These calculated values have been blurred a little, so none is exact

approximate HSE06 predicts that In on Hf's site next to Nb on Hf's site in monoclinic HfO2 (P21/c) has a pair binding energy (In_Hf(-1) + Nb_Hf(-1) → In_Hf–Nb_Hf(-2)) of -0.3 eV.
approximate HSE06 gives the S interstitial in charge state +2 in SnO2 (rutile) a hopping barrier for long-range diffusion (along [0 0 1]) of 1.44 eV.
approximate HSE06 gives a complex of sulfur replacing a carbon atom and a vacant carbon site in 4H-SiC (P63mc) (remark: S_C–v_C(+4) may not be converged) a ε(+4/+3) − E_V of 0.29 eV.
approximate HSE06 predicts that Ge on the Ga sublattice directly beside C on the Ga sublattice in wurtzite GaN has a binding energy when E_F lies at the conduction band's bottom of 0.28 eV.
approximate HSE06 predicts that an extra Fe atom between lattice sites in the first coordination shell of Ge at a site normally held by Si in diamond cubic Si (Fd-3m) has a fixed-charge binding energy for Ge_Si(0) + Fe_i(+1) → Ge_Si–Fe_i(+1) of 0.07 eV.
approximate HSE06 gives Sb atom at an interstitial site in charge state +1 in bulk hexagonal BN (unpaired electrons: 2) a diffusion barrier (within the (0 0 1) plane) of 0.12 eV.
approximate r2SCAN predicts that Au_i in the +3 charge state in ZrO2 (P21/c) (monoclinic) has a migration barrier (within the (1 0 0) plane) of 3.69 eV.
approximate HSE06 gives F at a site normally held by O and the N_O substitutional defect on neighbouring sites in HfSiO4 (I41/amd) a binding energy (positive if they attract) (F_O(+1) + N_O(+2) → F_O–N_O(+3)) of -0.79 eV.
approximate HSE06 predicts that the nearest-neighbour configuration of one Mg atom in place of a host Al atom and substitutional Ti on the Al site in corundum (Al2O3) has a binding energy evaluated at mid-gap of 0.81 eV.
approximate HSE06 gives a Ga_Hf substitution beside carbon in place of one oxygen atom in Hf0.5Zr0.5O2 in hafnia's polar orthorhombic form, with Hf and Zr in alternate (001) planes a transition level below conduction band (+1/-3) of 2.35 eV.
approximate HSE06 predicts that a complex of N on the O sublattice and the Al_Mg substitutional defect at nearest-neighbour separation in MgO (Fm-3m) (remark: Al_Mg–N_O(+4) may not be converged) has a thermodynamic +4/+2 level above the valence band of 0.37 eV.
approximate HSE06 predicts that the Hf_Ge-Y_Ge complex in hexagonal GeO2 (remark: Hf_Ge–Y_Ge(0) is lower with its parts further apart; the host may rearrange around Hf_Ge–Y_Ge(+1); a lower state of Hf_Ge–Y_Ge(+1) may be missing) has a transition level above valence band (+1/0) of 1.52 eV.
approximate HSE06 gives substitutional Mg on the Si site and B substituting for Si on neighbouring sites in quartz (SiO2) (P3221) (remark: the host may rearrange around Mg_Si(0)) an association energy for B_Si(-1) + Mg_Si(0) → B_Si–Mg_Si(-1) of 1.41 eV.